an amorphous Al₂Sn₂O₇/4H-SiC gate stack was studied in ML-r²SCAN with hybrid band edges (remark: a learned potential made the glass; this method failed a lab check), where its electron barrier equals -1.23 eV. Within ML-r²SCAN+U, Sc₂MnV₃HPbO₁₁ (space group No. 19) is found to have a bulk modulus of 145 GPa. Within ML-PBEsol, the (113) surface of Ti2Ge3Si (space group Pmma) is found to have a work function of 4.46 eV. KCa₇Ni₉Ru₃Zn₄GeAs₁₅ (space group No. 25) was studied in ML-r2SCAN, where its estimated band gap equals 0.00 eV. Within ML-r²SCAN+rVV10, CuPd(110) bonded to Sb₂O₃(100) (remark: this method failed a lab check) is found to have a work of separation of 0.80 J/m². The Zr_Au + Au_Zr antisite pair in Ce₃Zr₇Al₁₁Pd₁₄Au₁₄ (space group No. 21) (charge: 0) was studied in ML-r2SCAN, where its energy to exchange two nearby atoms equals 1.54 eV. The (021) surface of Ca3Mo2O7 (space group Cc) (from the bulk band edges) was studied in ML-r²SCAN+U, where its ionization energy equals 3.72 eV. In₄SbP₃ (space group No. 215) (temperature: 300) was studied in ML-r²SCAN+rVV10, where its mean lattice thermal conductivity with one isotope of each element at 300 K by the Boltzmann equation in r2SCAN equals 20.9 W/(m K).